Machine-learning estimates for materials that may not exist (not simulated directly)

According to ML-HSE06, SeC (space group #38) has a predicted E_gap of 2.0 eV. At the ML-HSE06 level, C15H9ClO (space group #4) shows a predicted E_gap of 3.1 eV. According to ML-HSE06, SnCdInTe3 (space group #11) has a predicted E_gap of 0.0 eV. According to ML-HSE06, YAgSnS3 (space group #62) has a predicted E_gap of 1.9 eV. At the ML-HSE06 level, Cs4K8I2BrCl9 (space group #1) shows a predicted E_gap of 5.3 eV. According to ML-HSE06, Y3Mo2W4N15 (space group #14) has a predicted E_gap of 2.4 eV. At the ML-HSE06 level, BiTeOH7 (space group #4) shows a predicted E_gap of 2.5 eV. At the ML-HSE06 level, AgBSeS (space group #9) shows a predicted E_gap of 2.6 eV. At the ML-HSE06+D3 level, BeI2 (space group #72) shows a predicted E_gap of 4.8 eV. According to ML-HSE06, K2Ca3O6(O2) (space group #63) has a predicted E_gap of 4.6 eV. At the ML-DD-RSH-CAM with spin-orbit coupling level, Na2Li4Cd3Sn3S12 (space group #3) shows a predicted E_gap of 3.8 eV. According to ML-GW (G0W0 from r2SCAN), Ag2TaSbO6 (space group #12) has a predicted E_gap of 3.3 eV. At the ML-HSE06 level, Rb2TlInF6 (space group #194) shows a predicted E_gap of 5.4 eV. According to ML-HSE06, Cs3Pb2PaO6 (space group #164) has a predicted E_gap of 3.7 eV. According to ML-HSE06, ordered K1.5Li0.5Te (space group #31) has a predicted E_gap of 2.9 eV. According to ML-HSE06, ordered LiSi0.25Ge1.75P3 (space group #44) has a predicted E_gap of 1.4 eV. At the ML-HSE06 level, ordered RbIn0.5Ga0.5F3 (space group #148) shows a predicted E_gap of 4.7 eV. At the ML-HSE06 level, InSn4Te2 (space group #166) shows a predicted E_gap of 0.0 eV. At the ML-DD-RSH-CAM with spin-orbit coupling level, RbRu(CN)3 (space group #225) shows a predicted E_gap of 5.4 eV. According to ML-HSE06, CaNi7O12 (space group #204) has a predicted E_gap of 0.0 eV. At the ML-HSE06 level, RbAg3TeSe (space group #12) shows a predicted E_gap of 0.7 eV. At the ML-GW (G0W0 from r2SCAN) level, ordered Hg0.25Zn0.75Te (space group #5) shows a predicted E_gap of 1.7 eV. At the ML-HSE06 level, Ni2TaSi (space group #63) shows a predicted E_gap of 0.0 eV. According to ML-HSE06, NaPb2NdTi4O12 (space group #6) (remark: 4f levels left out) has a predicted E_gap of 3.3 eV. According to ML-HSE06, KYMg4Se6 (space group #164) has a predicted E_gap of 3.0 eV. According to ML-HSE06, NaGaSi (space group P63mc) has a predicted E_gap of 0.3 eV. At the ML-HSE06 level, C4H8Cl4O2Te (space group #63) shows a predicted E_gap of 3.6 eV. At the ML-HSE06 level, C14H26N4 (space group P-1) shows a predicted E_gap of 4.2 eV. At the ML-HSE06 level, CuTiAsAu (space group #31) shows a predicted E_gap of 0.0 eV. According to ML-HSE06, HfMnCd8Ge4Te4 (space group #99) has a predicted E_gap of 0.0 eV. At the ML-HSE06 level, NiSbSe (space group #29) shows a predicted E_gap of 0.0 eV. According to ML-HSE06, YOsO4 (space group Pc) has a predicted E_gap of 1.9 eV.